{"formula": "bismuth (Bi)", "sg": "R-3m", "case": "Ru as a dilute alloying solute", "xc": "ML-r2SCAN+rVV10", "heat of solution ΔH_sol from the pure element [eV]": 2.4}
{"formula": "Zr", "sg": "P63/mmc", "case": "dilute La solute", "xc": "ML-r²SCAN", "heat of solution ΔH_sol from the pure element [eV]": 0.7}